Machine-learning estimates for materials that may not exist (not calculations):

Ba3V2O8 (0001)/ZrSe3 (001) junction
functional: ML-r²SCAN+rVV10
shortest distance across: 3.5 Å

P3221 SiO2(01-11) on P-3m1 Mg3Nb6O11(0001)
functional: ML-r²SCAN+rVV10
shortest distance across: 1.8 Å

Co2MnSi (110)/Ag3AsS3 (11-20) junction
functional: ML-r²SCAN+rVV10
shortest distance across: 2.2 Å

Mn2Au (001)/CrSBr (001) junction
functional: ML-r²SCAN+rVV10
shortest distance across: 2.6 Å

I41md NbAs(001) on Fddd Sc2Se3(001)
functional: ML-r²SCAN+rVV10
shortest distance across: 2.6 Å

Fd-3m CoAl2O4(110) on Fd-3m Si(100), fit 2
functional: ML-r²SCAN+rVV10
shortest distance across: 1.7 Å

AlSb (110)/Si3Ge (112) [diamond structure (110)] junction
functional: ML-r²SCAN+rVV10
shortest distance across: 2.4 Å

TaB2 (0001)/LiC (112) junction
functional: ML-r²SCAN+rVV10
shortest distance across: 2.1 Å